Calculated results with some random noise added

Compound	Symmetry	Case	Theory	Remark	Result
polar orthorhombic HfO2	-	Ti_Hf-O_i complex	approximate HSE06	-	E(-3/-4) − E_VBM 5.44 eV
α-quartz SiO2	-	Ga on the Si sublattice and Mg substituting for Si on neighbouring sites	approximate HSE06	-	-1/-2 level, VBM-referenced 3.29 eV
cubic Y2O3	Ia-3	Zr replacing an Y atom beside Hf in place of one Y atom	approximate HSE06	at or just beyond a band edge in HSE06	ε(-1/-2) referenced to the valence band edge 5.49 eV
diamond cubic Si	-	Bi on Si's site next to interstitial F	approximate HSE06	-	position of the +2/0 level above the VBM 0.06 eV